Estimated by a model fitted to DFT

{"compound": "cubic diamond (C)", "system": "vanadium on a lattice site adjacent to K in an interstitial position", "method": "ML-HSE", "remark": "shallow levels aren't counted", "charge-state transition level (2+/+) referenced to the VBM [eV]": 1.25}